Estimates from a network trained on simulations for known or invented materials (not simulated directly)

When the AlN(000-1)–CaGe<sub>2</sub> interface is calculated with ML-r²SCAN, the interfacial energy σ is 1.48 J/m².
When the Na<sub>i</sub> defect in Sb<sub>2</sub>AsS<sub>2</sub> (C2/m, monoclinic) is calculated with an ML model of the study of a defect (r2SCAN+rVV10, against HSE06's band edges) (remark: further charges may be stable), the ΔE<sub>f</sub> of the defect at midgap under optimal growth conditions for its formation is 1.49 eV.
When Ge<sub>17</sub>Se<sub>69</sub>Si<sub>14</sub> glass is calculated with ML-r2SCAN+D3 (remark: a learned potential made the glass), the estimated E<sub>g</sub> excluding tail states is 1.88 eV.
When the Sc<sub>Sn</sub> defect in Sn<sub>2</sub>ZnBeAs<sub>4</sub> (I-4, tetragonal) is calculated with ML-HSE06 (remark: further charges may be stable), the E(0/1-) - E<sub>VBM</sub> is 0.02 eV.